Surrogate-model predictions

When a complex of Si on the O site and W on the Hf site in baddeleyite-type hafnia is calculated with ML-HSE06 (remark: shallow levels aren't counted), the transition level above valence band (-3/-4) is 5.55 eV. When a complex of Zr on the Ga site and F at an interstitial site in GaN (gallium(III) nitride) is calculated with estimated HSE06 (remark: shallow levels aren't counted), the transition level above valence band (+2/+1) is 0.22 eV.